Surrogate-model predictions

We ran ML-HSE06 on a Zr–P defect pair (Zr$_\text{C}$–P$_\text{C}$) in diamond (C) and found that its E$_{bind}$ ((P$_\text{C}$–Zr$_\text{C}$)$^{0}$ formed from P$_\text{C}^{0}$ + Zr$_\text{C}^{0}$, positive if bound) is -1.12 eV.

We ran surrogate HSE06 on a Na–Ag defect pair (Na$_\text{Ga}$–Ag$_\text{Ga}$) in wurtzite GaN and found that its E$_{bind}$ ((Ag$_\text{Ga}$–Na$_\text{Ga}$)$^{0}$ formed from Ag$_\text{Ga}^{0}$ + Na$_\text{Ga}^{0}$, positive if bound) is 0.93 eV.

We ran surrogate HSE06 on a W–Mg defect pair (W$_\text{Al}$–Mg$_\text{Al}$) in corundum (Al$_2$O$_3$) (remark: shallow levels aren't counted) and found that its triple acceptor level (2−/3−) above E$_v$ is 7.76 eV.

When an Y–P defect pair (Y$_\text{Si}$–P$_\text{Si}$) in HfSiO$_4$ in #141 is calculated with ML-estimated HSE06, the E$_{bind}$ ((P$_\text{Si}$–Y$_\text{Si}$)$^{2-}$ formed from P$_\text{Si}^{-}$ + Y$_\text{Si}^{-}$, positive if bound) is 0.06 eV.